Estimated by a model fitted to DFT

Ti<sub>3</sub>AlN(110) on top of tetragonal BaTiO<sub>3</sub>(100); surrogate r2SCAN+rVV10 (remark: this method failed a lab check: work of separation); work of separation per unit area 3.6 J m-2
MoN(10-10) on top of AuBr(001); surrogate r2SCAN+rVV10 (remark: this method failed a lab check: work of separation); work of separation per unit area 0.7 J m-2
LaPt<sub>2</sub>(110) on top of Sc<sub>3</sub>InN(110); surrogate r2SCAN+rVV10; work of separation per unit area 2.79 J m-2
NbAs(101) on top of CrGeTe<sub>3</sub>(0001); surrogate r2SCAN+rVV10 (remark: this method failed a lab check: work of separation); work of separation per unit area 0.74 J m-2
Cu(111) on top of NaBr(100); surrogate r2SCAN+rVV10 (remark: this method failed a lab check: work of separation); work of separation per unit area 0.36 J m-2
FePt(001) on top of AgCuS(110); surrogate r2SCAN+rVV10 (remark: this method failed a lab check: work of separation); work of separation per unit area 2.39 J m-2
SrTl(110) on top of LaRh(010); surrogate r2SCAN+rVV10; work of separation per unit area 1.16 J m-2
YIr<sub>2</sub>(111) on top of V<sub>3</sub>S(110); surrogate r2SCAN+rVV10; work of separation per unit area 3.1 J m-2
PdCu<sub>3</sub>(111) on top of cubic CdSe(100); surrogate r2SCAN+rVV10 (remark: this method failed a lab check: work of separation); work of separation per unit area 1.58 J m-2
bcc W(110) on top of Th(100); surrogate r2SCAN+rVV10; work of separation per unit area 3.56 J m-2
GaF<sub>3</sub>(01-12) on top of K<sub>3</sub>AuO(110); surrogate r2SCAN+rVV10; work of separation per unit area 0.76 J m-2
LaRu<sub>2</sub>(100) on top of HfSiS(001); surrogate r2SCAN+rVV10; work of separation per unit area 1.77 J m-2
P-31m BaSb2O6(10-11) on Cmcm Ta3N5(001); surrogate r2SCAN+rVV10; work of separation per unit area 2.08 J m-2
P21/m NbSe3(001) on Fd-3m Ti2C(110); surrogate r2SCAN+rVV10; work of separation per unit area 3.68 J m-2
Ru(10-10) on top of Au(110); surrogate r2SCAN+rVV10; work of separation per unit area 3.27 J m-2
YB<sub>12</sub>(110) on top of ScB<sub>12</sub>(110); surrogate r2SCAN+rVV10; work of separation per unit area 6.33 J m-2
TiN(100) on top of RuB<sub>2</sub>(110); surrogate r2SCAN+rVV10; work of separation per unit area 2 J m-2
Sn-terminated Zr<sub>2</sub>SnC(0001) (211 MAX type)/Tl(0001) interface; surrogate r2SCAN+rVV10 (remark: this method has passed no lab check, and failed one on pairs that react); interface separation energy 1.37 J m-2
SrS<sub>2</sub>(112) on top of BaMgF<sub>4</sub>(010); surrogate r2SCAN+rVV10; work of separation per unit area 0.9 J m-2
Fm-3m PbTe(100) on Cmcm InBr(010); surrogate r2SCAN+rVV10; work of separation per unit area 0.36 J m-2
YH<sub>2</sub>(111) on top of Hf<sub>3</sub>Si<sub>2</sub>(110); surrogate r2SCAN+rVV10; work of separation per unit area 2.39 J m-2
P4/mbm Nb3B2(100) on P-3m1 SiTe2(0001); surrogate r2SCAN+rVV10; work of separation per unit area 2.61 J m-2
Cr<sub>2</sub>AlC(0001) on top of AlN(11-20); surrogate r2SCAN+rVV10 (remark: this method failed a lab check: work of separation); work of separation per unit area 2.84 J m-2
FeAl<sub>6</sub>(100) on top of hexagonal C(0001); surrogate r2SCAN+rVV10; work of separation per unit area 0.29 J m-2